Estimates from a network trained on simulations for materials that may not exist.

Ba3ZrHf2O9 (P63/mmc) by ML-r2SCAN (remark: without LO-TO splitting) -> ω_max(Γ) 831 cm-1
monoclinic Cs2AlOHF5 (P2_1/c) by ML-r²SCAN+rVV10 -> bulk modulus 30.8 GPa
CoGaAl2 (Cmcm), (130) surface by ML-r2SCAN -> work function Φ 4.36 eV
orthorhombic Ba3Al2As4 (Pnma) by ML-r²SCAN+rVV10 -> predicted Eg 1.41 eV